Surrogate-model predictions

Compound	Space group	Case	Theory	Remark	Result
α-Al2O3	-	complex of Cu occupying one Al site and substitutional Cl on the O site at nearest-neighbour separation	surrogate HSE06	shallow levels aren't counted	ε(0/-1) − E_V 3.48 eV
baddeleyite-type HfO2	-	Y on Hf's site next to interstitial Cr	ML-HSE06	-	binding energy (positive if they attract) (Y_Hf(-1) + Cr_i(+4) → Y_Hf–Cr_i(+3)) 1.18 eV
2H-WS2	P63/mmc	one Hf atom in place of a host W atom next to Sb occupying one W site	ML-estimated HSE06	-	pair binding energy at total charge -1 0.07 eV
beta-Si3N4	-	C on Si's site next to Lu on Si's site	estimated HSE06	-	binding energy for C_Si(0) + Lu_Si(0) → C_Si–Lu_Si(0) 1.51 eV
α-quartz SiO2	-	nitrogen at an oxygen site beside a Cu_Si substitution	ML-predicted HSE06	shallow levels aren't counted	position of the +1/0 level above the VBM 2.01 eV
germanium	-	complex of a vacant Ge site and the Te_Ge substitutional defect at nearest-neighbour separation	ML-estimated HSE06	shallow levels aren't counted	+1/0 thermodynamic level (from VBM) 0.02 eV
InGaZnO4	P2/m	complex of aluminum replacing a zinc atom and hafnium at a gallium site, an ordered alloy	ML-estimated HSE06	-	Fermi-level-dependent binding energy at the conduction band's bottom -0.22 eV
Au	Fm-3m	vacancy-mediated P diffusion, fcc, on Au's site, paired with a vacancy of Au	ML-r2SCAN	-	migration energy 0.27 eV
GaP	-	Mn_Ga + V_Ga complex in the -1 charge state, zinc-blende	surrogate HSE06	-	migration barrier 2.26 eV
rutile TiO2	-	Al on Ti's site next to Zr on Ti's site	ML-estimated HSE06	shallow levels aren't counted	0/-1 charge-state transition energy above the VBM 0.37 eV
4H-SiC	P63mc	N on Si's site next to interstitial H	ML-HSE06	-	binding energy (attraction positive) for N_Si(+1) + H_i(+1) → N_Si–H_i(+2) 0.91 eV
HfSiO4	I41/amd	C atom at an interstitial site with charge +2, zircon-type	ML-predicted r2SCAN	-	long-range migration barrier 1.6 eV
fluorite CaF2	-	nearest-neighbor pair of substitutional yttrium on the calcium sublattice and a manganese atom occupying a calcium site	surrogate HSE06	shallow levels aren't counted	ε(+3/+2) − E_V 1.29 eV
Si2N2O	-	mobile interstitial Ta, q = 0, orthorhombic	ML-r2SCAN	-	migration barrier 0.93 eV
wurtzite AlN	P63mc	substitutional As on the Al site as a nearest neighbour of Li at an interstitial site	ML-predicted HSE06	-	binding energy (positive if they attract) (Fermi level at the conduction band's bottom) 2.01 eV
Si-I	-	single H interstitial and the Se_Si substitutional defect side by side	ML-HSE06	-	energy gain upon Se_Si(0) + H_i(+1) → Se_Si–H_i(+1) 1.77 eV
ZnTe	-	interstitial C atom, q = +2, zinc-blende	ML-r2SCAN	-	activation energy for migration 0.75 eV
zinc-blende InP	-	substitutional Y on the In sublattice paired with an extra, interstitial K atom	ML-estimated HSE06	-	complex binding energy for total charge +1 0.06 eV
monoclinic zirconia	-	defect pair of vanadium at an interstitial site and a titanium dopant on a zirconium site	ML-HSE06	shallow levels aren't counted	transition level above valence band (-1/-2) 5 eV
litharge-type SnO	-	Pd interstitial [+1]	ML-estimated r2SCAN	-	kinetic barrier to long-range diffusion 0.58 eV
Hf0.5Zr0.5O2 in hafnia's polar orthorhombic form, with Hf and Zr in alternate (001) planes	-	Fe_int^+1	ML-estimated r2SCAN	-	migration barrier 2.11 eV
cubic Y2O3	-	nearest-neighbor pair of interstitial fluorine and boron substituting for yttrium	surrogate HSE06	shallow levels aren't counted	transition level for +1/0 relative to the VBM 1.31 eV
YF3	Pnma	Cu interstitial [+1], orthorhombic	ML-predicted r2SCAN	-	migration barrier 0.91 eV
alpha-GaN	-	substitutional F on the N sublattice next to substitutional Lu on the Ga sublattice	ML-estimated HSE06	shallow levels aren't counted	thermodynamic charge transition level (+2/0) from the valence band 2.54 eV